Surrogate-model predictions

Task: estimate the ML-estimated HSE06 result for Mg on Al's site next to interstitial Mn in theta-Al2O3.
Answer: binding energy of the neutral pair 4.61 eV

Q: What does ML-predicted HSE06 give for one F atom in an interstitial position with the Bi-on-C substitution as its nearest neighbour in 4H-SiC?
A: The energy gain upon Bi_C(+1) + F_i(+1) → Bi_C–F_i(+2) is 0.5 eV.

Task: estimate the ML-estimated HSE06 result for substitutional Hf on the Ga sublattice next to a C_i interstitial in wurtzite GaN (P63mc).
Answer: binding energy (positive if they attract) (Fermi level at mid-gap) 0.17 eV

Q: What does ML-HSE06 give for a niobium atom occupying a silicon site beside substitutional beryllium on the silicon sublattice in α-quartz SiO2?
A: The pair binding energy at total charge 0 is 1.75 eV.

Task: estimate the estimated HSE06 result for a nearest-neighbor pair of a sodium interstitial and an Al_Ti substitution in anatase TiO2.
Answer: binding energy for E_F pinned at the conduction band's bottom 0.28 eV

Q: What does ML-estimated HSE06 give for Si substituting for Al with the Fe interstitial as its nearest neighbour in wurtzite AlN (P63mc)?
A: The stabilization energy of the pair in Si_Al(+1) + Fe_i(0) → Si_Al–Fe_i(+1) is 0.16 eV.

Task: estimate the surrogate HSE06 result for the Re_Si-S_Si pair in silicon.
Answer: pair binding energy (Re_Si(+1) + S_Si(+1) → Re_Si–S_Si(+2)) 1.19 eV

Q: What does estimated HSE06 give for the Cr_i-H_i pair in beta-Ga2O3 (C2/m)?
A: The energy gain upon Cr_i(+3) + H_i(+1) → Cr_i–H_i(+4) is -0.9 eV.

Task: estimate the surrogate HSE06 result for Cl occupying one O site and Nb on the Al sublattice side by side in rhombohedral LaAlO3 (R-3c).
Answer: binding energy (positive if they attract) (between neutral defects) 0.38 eV

Task: estimate the ML-predicted HSE06 result for Lu occupying one Hf site with La occupying one Hf site as its nearest neighbour in o-HfO2 (Pca21).
Answer: binding energy for E_F pinned at the conduction band's bottom -0.13 eV

Task: estimate the ML-HSE06 result for the O_i defect adjacent to the O_Ge substitutional defect in germanium.
Answer: fixed-charge binding energy for O_Ge(+2) + O_i(0) → O_Ge–O_i(+2) 0.95 eV

Task: estimate the ML-estimated HSE06 result for a Zr atom occupying a Ga site beside a Sb_Ga substitution in zinc-blende GaP.
Answer: fixed-charge binding energy (q = +1) 0.29 eV